Zr2AgNa3S6 (C2/m, No. 12) by ML-HSE06 → predicted E_gap 2.02 eV
TbY2O4I (P4/mmm), at 300 K by ML-r2SCAN → monoisotopic lattice thermal conductivity 6.6 W m-1 K-1
Al2PdRh (Pmmn, No. 59) by ML-r2SCAN → predicted E_gap 0.00 eV
orthorhombic Ni2Ge(001)/tetragonal PbTiO3(100) stack by ML-r²SCAN+rVV10 with HSE06 band edges (remark: this method failed a lab check) → n-type Schottky barrier 0.64 eV
amorphous Hf0.79Y0.21O1.73N0.11 by ML-r²SCAN+rVV10 (remark: a learned potential made the glass) → formation energy relative to the pure elements -3.64 eV atom⁻¹
TiO2(100) [P42/mnm] covered by cubic InP(100) by ML-r²SCAN+rVV10 (remark: this method failed a lab check) → ideal work of separation (W_sep) 0.57 J m⁻²
Ni(111) on CdF2(111) (fluorite structure) by ML-r²SCAN+rVV10 with HSE06 band edges → n-type Schottky barrier 0.55 eV
GaInSeS2 (Pnma, No. 62), at 300 K by ML-r²SCAN+rVV10 → monoisotopic lattice thermal conductivity 3.5 W m-1 K-1
amorphous Si70P24Zr6 oxide by ML-r²SCAN+rVV10 (remark: a learned potential made the glass) → E 62 GPa
MgSbO3F (Immm, No. 71) by ML-r²SCAN+rVV10 → predicted E_gap 2.55 eV
C7H5AuO5Sr (P-1, No. 2) by ML-r²SCAN+rVV10 → incompressibility 27.4 GPa
rhombohedral ZnPtF6(01-12) covered by CsCl-type NdHg(111) by ML-r²SCAN+rVV10 (remark: this method failed a lab check) → ideal work of separation (W_sep) 4.64 J m⁻²